Estimated by a model fitted to DFT

At the surrogate HSE06 level, the Ni interstitial paired with Ca incorporated on the Al sublattice (Ni_i–Ca_Al) in AlN (aluminium nitride) shows a binding energy (positive if they attract) (Ca_Al(-1) + Ni_i(+2) → Ca_Al–Ni_i(+1)) of 1.65 eV.